Estimates, from a fitted model

Columns: ML-estimated bulk modulus K [GPa]; ML-estimated melting point [kelvin]
O$_{0.96}$S$_{0.04}$ (#12) 8.0, 212
Cu$_2$As$_2$PbO$_6$ 43.6, 967
Zr2La1.29Y0.71O7 164, 2458
Mg$_{3.43}$In$_{0.57}$ 38.1, 821
Lu2Sc14B 59, 1453
Ti$_4$Ba$_3$CaO$_{12}$ (#204) 138, 1858
Ga$_4$Sn$_3$ 53, 447
Ta$_{0.29}$W$_{0.71}$B 343, 3053
MgRh$_3$C 199, 1546
BiTi$_2$C 131, 1949
Ba$_4$Te$_3$Se$_7$ 30.3, 1105
Mg$_{0.72}$Co$_{0.28}$O 163, 2349
Sr2Co0.41Fe0.59Te0.89O6 146, 1719
ZnRb$_3$F$_5$ (#140) 30.3, 967
Ni$_2$DyTl$_2$Cl$_9$ 22.3, 826
MgMnZnNi$_{0.25}$Co$_{0.75}$Ti$_4$O$_{12}$ 187, 1665
Zn$_{0.96}$Cu$_{0.0276}$Ag$_{0.0024}$Pb$_{0.01}$CO$_3$ 125, 1127
ZnV$_{1.5}$As$_{0.5}$O$_6$ 84, 1131
MnP$_2$O$_7$ 62, 1140
Sr$_2$C$_3$ 59, 1617
Tb$_2$Se$_4$O$_{11}$ 41.3, 1019
FeTiEuSrO$_6$ (#62) 165, 1955
Ga$_4$ZrMg$_2$SrSe$_{11}$ 38.4, 1194
Tm$_2$Sr$_3$SeO$_5$ 93, 2143